Machine-learning estimates, not calculations

Within surrogate HSE06, interstitial K immediately neighbouring Ni at an interstitial site in zinc-blende GaP (remark: shallow levels aren't counted) is found to have a +2/+1 thermodynamic level below the CBM of 2.07 eV. Within ML-predicted HSE06, the Mg-on-Al substitution and substitutional Ge on the Al site side by side in θ-Al2O3 (remark: shallow levels aren't counted) is found to have a +1/0 transition level relative to the CBM (downward) of 6.47 eV. Within ML-predicted HSE06, a complex of the Cl interstitial and P substituting for C at nearest-neighbour separation in 4H-SiC (P63mc) (remark: shallow levels aren't counted) is found to have a depth of the +2/0 level below the CBM of 1.28 eV. The V_Si-N_i pair in low quartz (SiO2) was studied in ML-predicted HSE06 (remark: shallow levels aren't counted), where its E_C − ε(0/-1) equals 4.63 eV. Within ML-predicted HSE06, the Ge_Hf substitutional defect directly beside W at a site normally held by Zr in Hf0.5Zr0.5O2 in hafnia's polar orthorhombic form, with Hf and Zr in alternate (001) planes (remark: shallow levels aren't counted) is found to have a CBM-referenced depth of ε(-3/-4) of 0.33 eV. Within ML-estimated HSE06, the Mn_Zr-V_Zr pair in monoclinic ZrO2 (remark: shallow levels aren't counted) is found to have a distance of the 0/-1 level below the conduction band of 3.37 eV. Within ML-predicted HSE06, Cd on La's site next to a vacancy of La in hexagonal La2O3 (P-3m1) (remark: shallow levels aren't counted) is found to have a -1/-2 level below the conduction band minimum of 4.1 eV. Within ML-estimated HSE06, Mo on Si's site next to P on Hf's site in hafnon (HfSiO4) (remark: shallow levels aren't counted) is found to have a -1/-3 level below the conduction band minimum of 1.56 eV. A vacant O site beside C substituting for Ti in rutile TiO2 (P42/mnm) was studied in ML-estimated HSE06 (remark: shallow levels aren't counted), where its +3/+2 transition level relative to the CBM (downward) equals 2.91 eV. The S_O-Te_O pair in quartz-type GeO2 was studied in ML-HSE06 (remark: shallow levels aren't counted), where its +3/+2 transition level relative to the CBM (downward) equals 4.93 eV. Within ML-estimated HSE06, Al on Mo's site next to Al on Mo's site in molybdenite (MoS2) (P63/mmc) (remark: shallow levels aren't counted) is found to have a -1/-2 transition level relative to the CBM (downward) of 1.16 eV. An In interstitial next to interstitial vanadium in bixbyite In2O3 (No. 206) was studied in ML-predicted HSE06 (remark: shallow levels aren't counted), where its (+2/+1) defect level below the bottom of the conduction band equals 0.28 eV.